Machine-learning estimates, not calculations

W₂C(010) [Pbcn]/Nb₃Si(110) [P4₂/n] stack / ML-r²SCAN+rVV10 / work of separation 5.8 J/m²
P63mc CdBr2(0001) on F-43m GaAs(111)A / ML-r²SCAN+rVV10 / work of separation 0.3 J/m²
TaTe₂(201̄) [C2/m]/CaZn₂As₂(0001) [P3̄m1] stack / ML-r²SCAN+rVV10 (remark: this method failed a lab check: work of separation) / work of separation 0.4 J/m²
KH(100) [Fm3̄m]/InGaN₂(100) [Pmc2₁] [wurtzite (11-20)] stack / ML-r²SCAN+rVV10 / work of separation 1.4 J/m²
Re(0001) on Na2O(111) (antifluorite structure) / ML-r²SCAN+rVV10 (remark: this method failed a lab check: a work of adhesion's change between two substrates) / work of separation 0.6 J/m²
Re(0001)/tetragonal zirconia-structured HfO₂(001) interface / ML-r²SCAN+rVV10 (remark: this method failed a lab check: a work of adhesion's change between two substrates) / work of separation 1.8 J/m²
BiI₃(011̄2) [R3̄]/PbF₂(111) [Fm3̄m] stack / ML-r²SCAN+rVV10 / work of separation 0.4 J/m²
YB₁₂(110) [Fm3̄m]/Ir₂Si(100) [Pnma] stack / ML-r²SCAN+rVV10 / work of separation 4.3 J/m²
FeRh(100) [Pm3̄m]/ZnGa₂Te₄(100) [I4̄] stack / ML-r²SCAN+rVV10 (remark: this method failed a lab check: work of separation) / work of separation 1.5 J/m²
Pd₃Sn(100) [Pm3̄m]/ZrRh₃(111) [Pm3̄m] stack / ML-r²SCAN+rVV10 / work of separation 3.8 J/m²
Hf₃Si₂(110) [P4/mbm]/Zr₂InN(101̄0) [P6₃/mmc] stack / ML-r²SCAN+rVV10 / work of separation 2.2 J/m²
Zr₅Si₃(0001) [P6₃/mcm]/MoSi₂(110) [I4/mmm] stack / ML-r²SCAN+rVV10 / work of separation 3.6 J/m²
NdZn(100) [Pm3̄m]/NbPd₃(001) [I4/mmm] stack / ML-r²SCAN+rVV10 / work of separation 3.6 J/m²
Hf₂S(0001) [P6₃/mmc]/Co₂MnSi(111) [Fm3̄m] stack / ML-r²SCAN+rVV10 / work of separation 4.6 J/m²
Mo₃Ga(111) [Pm3̄n]/Sm(0001) [P6₃/mmc] stack / ML-r²SCAN+rVV10 / work of separation 3.6 J/m²
V(110) [Im3̄m]/Nb₂B₃(010) [Cmcm] stack / ML-r²SCAN+rVV10 / work of separation 4.5 J/m²
NiSi₂(111) [Fm3̄m]/LiZn(111) [Fd3̄m] stack / ML-r²SCAN+rVV10 / work of separation 1.7 J/m²
Mg(0001) [P6₃/mmc]/Cu₃TaSe₄(110) [P4̄3m] stack / ML-r²SCAN+rVV10 (remark: this method failed a lab check: work of separation) / work of separation 0.8 J/m²
Y₄C₅(100) [Pbam]/Pr₂O₂Te(101) [I4/mmm] stack / ML-r²SCAN+rVV10 (remark: this method failed a lab check: work of separation) / work of separation 1.1 J/m²
MgPd(110) [Pm3̄m]/Ti₃AlC₂(0001) [P6₃/mmc] stack / ML-r²SCAN+rVV10 / work of separation 3.3 J/m²
PdSb₂(100) [Pa3̄]/Pd(110) [Fm3̄m] stack / ML-r²SCAN+rVV10 / work of separation 3.1 J/m²
NiSi₂(110) [Fm3̄m]/BiOF(001) [P4/nmm] stack / ML-r²SCAN+rVV10 (remark: this method failed a lab check: work of separation) / work of separation 0.4 J/m²
LaCd(100) [Pm3̄m]/LaCu₂(101̄0) [P6/mmm] stack / ML-r²SCAN+rVV10 / work of separation 2.6 J/m²
Pm-3m HoTl(111) on Pmmn TaNi3(100) / ML-r²SCAN+rVV10 / work of separation 3.1 J/m²
W₂C(111) [Pbcn]/SiO₂(101̄0) [P3₂21] stack / ML-r²SCAN+rVV10 (remark: this method failed a lab check: work of separation) / work of separation 2.8 J/m²
Pnma MoO3(100) on P-4m2 InGaSb2(100) [zincblende (110)] / ML-r²SCAN+rVV10 / work of separation 0.4 J/m²
Co(111) [Fm3̄m]/Ni₃B(001) [Pnma] stack / ML-r²SCAN+rVV10 / work of separation 4.5 J/m²
I4/mmm In(101) on Fm-3m PtIn2(111) / ML-r²SCAN+rVV10 / work of separation 1.2 J/m²
Au(110) [Fm3̄m]/Co₂MnGa(110) [Fm3̄m] stack / ML-r²SCAN+rVV10 / work of separation 3.1 J/m²
ZnSnP₂(100) [I4̄2d]/KMgH₃(100) [Pm3̄m] stack / ML-r²SCAN+rVV10 / work of separation 1 J/m²
I41/amd Sn(110) on P63/mmc Ru(10-10) / ML-r²SCAN+rVV10 / work of separation 3.5 J/m²
NiGe(001) [Pnma]/LaRh₂(100) [Fd3̄m] stack / ML-r²SCAN+rVV10 / work of separation 3.5 J/m²